Estimates for ideal, clean interfaces

Compound & Theory & Remark & Interfacial work of separation [J/m2] \\
\hline
Ru₂B₃(101̄0)/P(010) interface & surrogate r2SCAN+rVV10 & this method failed a lab check: work of separation & 1.53 \\
Fm-3m Rh(111) on P-4m2 InGaP2(100) [zincblende (110)] & surrogate r2SCAN+rVV10 & this method failed a lab check: work of separation & 3.11 \\
Pnma PtGe(101) on C2 Ni5Ge3(100) & surrogate r2SCAN+rVV10 & - & 2.84 \\
I4/mcm Zr2Ni(101) on Fm-3m Ni(111) & surrogate r2SCAN+rVV10 & - & 4.25 \\